Ni2Ho2Sb (P4/mbm, tetragonal) by ML-r2SCAN → plasma frequency ωp 3.8 eV
Sn2Rh4IrLa (R-3m, rhombohedral) by ML-r2SCAN → plasma frequency ωp 2.9 eV
Ga3CuSc5 (P63/mcm, hexagonal) by ML-r2SCAN → plasma frequency ωp 2.1 eV
Mg4Y5Ca (P4/mmm, tetragonal) by ML-r2SCAN → plasma frequency ωp 2.4 eV
CaSi2Al5 (Immm, orthorhombic) by ML-r2SCAN → plasma frequency ωp 5.7 eV
Ba3CoC4 (C2/m) by ML-r²SCAN+rVV10, from the Fermi surface → mean free-carrier plasma frequency ωpl 1.8 eV
Y2Rh2Zn (C2/c) by ML-r2SCAN → plasma frequency ωp 2.8 eV
Pd2Mg (Pnma, orthorhombic) by ML-r2SCAN → plasma frequency ωp 4.7 eV
W2O3Se (Pm) by ML-r²SCAN+rVV10 → plasma frequency ωp 1.9 eV
Cu2RhZn (P4mm, tetragonal) by ML-r2SCAN → plasma frequency ωp 5.6 eV
EuAgAmSe3 (Cmcm) by ML-r²SCAN+rVV10 → plasma frequency ωp 1.2 eV
Cu5Al3 (Cmmm) by ML-r²SCAN, from the Fermi surface → mean free-carrier plasma frequency ωpl 7.6 eV
Hf6B3Pt2Rh15Au (Fdd2, orthorhombic) by ML-r2SCAN → plasma frequency ωp 2.4 eV
FeMnCaC2 (I-4m2, tetragonal) by ML-r2SCAN → plasma frequency ωp 3.2 eV
BaPdZn3 (Pm-3m) by ML-r2SCAN → plasma frequency ωp 3.3 eV
Y3MnFe11As2Pd (P4/mmm, tetragonal) by ML-r2SCAN → plasma frequency ωp 2.8 eV
Rh9Ir2Ni2Sr3 (P-62c, hexagonal) by ML-r2SCAN → plasma frequency ωp 3.4 eV
La3CuAg (Pnma) by ML-r2SCAN → plasma frequency ωp 2.0 eV
ZnCu5Se4 (P-4, tetragonal) by ML-r2SCAN → plasma frequency ωp 2.6 eV
Zn5Pd (P-62m, hexagonal) by ML-r2SCAN → plasma frequency ωp 7.8 eV
Y2Co2C3 (C2/m) by ML-r2SCAN → plasma frequency ωp 2.5 eV
Hf9La3CaSr3N4 (P-31m, trigonal) by ML-r2SCAN → plasma frequency ωp 2.3 eV
W3Zr4Sc (Pmna, orthorhombic) by ML-r2SCAN → plasma frequency ωp 3.4 eV
HgAg5Ti (P4/mmm, tetragonal) by ML-r2SCAN → plasma frequency ωp 3.9 eV
W3PtMoCoHf2 (I-4, tetragonal) by ML-r2SCAN → plasma frequency ωp 2.6 eV
HgMgSi (F-43m, cubic) by ML-r2SCAN → plasma frequency ωp 3.2 eV
Bi2BeTi4 (R3, rhombohedral) by ML-r2SCAN → plasma frequency ωp 1.4 eV
Al15Rh7Ir8 (Imm2, orthorhombic) by ML-r2SCAN → plasma frequency ωp 3.9 eV
CuPdNi2 (P4/mmm, tetragonal) by ML-r2SCAN → plasma frequency ωp 6.2 eV
Rh5LaP3 (Cmcm, orthorhombic) by ML-r2SCAN → plasma frequency ωp 2.3 eV
Ir7CrCa2N17 (P1, triclinic) by ML-r2SCAN → plasma frequency ωp 1.4 eV
Ag6RuGa (P4/mmm) by ML-r2SCAN → plasma frequency ωp 4.5 eV